crystal & symmetry & theory & static dielectric constant \\
\hline
triclinic CaMn$_4$O$_8$ & P$\bar{1}$, triclinic & ML-r2SCAN+U+rVV10 and HSE06 & 12 \\
rhombohedral Lu$_2$HfO$_4$S & R$\bar{3}$m, rhombohedral & ML-r2SCAN & 17 \\